Machine-learning estimates, not calculations

With ML-estimated r2SCAN+rVV10, we obtain for HfC(110) (rock salt structure) covered by Pt(111) (remark: this method has passed no lab check, and failed one on pairs that react) a work of separation of 5.06 J m⁻².
Calculations on the CrB-type NiB(010)/CdSb-type ZnAs(100) interface with ML-estimated r2SCAN+rVV10 (remark: this method failed a lab check: work of separation) yield a work of separation of 1.28 J m⁻².
With ML-estimated r2SCAN+rVV10, we obtain for the hexagonal CuS(0001)/cubic BN(111)A interface (remark: this method failed a lab check: work of separation) a work of separation of 1.19 J m⁻².
Calculations on the rhombohedral PdCoO2(0001)/tetragonal CuMnAs(100) interface with ML-estimated r2SCAN+rVV10 yield a work of separation of 4.18 J m⁻².
With ML-estimated r2SCAN+rVV10, we obtain for the bcc Mo(110)/monoclinic Ni3Sn4(100) interface a work of separation of 3.62 J m⁻².
With ML-estimated r2SCAN+rVV10, we obtain for the orthorhombic V3B4(001)/tetragonal CdZnTe2(112) [zincblende (110)] interface (remark: this method failed a lab check: work of separation) a work of separation of 1.94 J m⁻².
Calculations on the hexagonal CrSi2(10-10)/cubic SrSe(100) interface with ML-estimated r2SCAN+rVV10 yield a work of separation of 1.01 J m⁻².
With ML-estimated r2SCAN+rVV10, we obtain for the cubic ScS(100)/trigonal CaCd2As2(0001) interface (remark: this method failed a lab check: work of separation) a work of separation of 0.77 J m⁻².